Cs2Hf3Mg3Te6O23 (C2/c)
functional: ML-r2SCAN+U and HSE06
frequency ω of the strongest infrared-active mode: 546 cm-1

barium aluminum molybdenum oxide Ba4Al6MoO16 (I-43m)
functional: ML-r2SCAN
frequency ω of the strongest infrared-active mode: 824 cm-1